Output of a DFT surrogate for known or invented materials.

According to ML-r2SCAN meta-GGA, the (311) surface of TlBiTe2 (space group Fd-3m) has an ionisation energy of 4.77 eV. At the ML-r2SCAN meta-GGA level, the GaInAsP (01-18) surface (space group R3m, no. 160) shows an ionisation energy of 5.16 eV.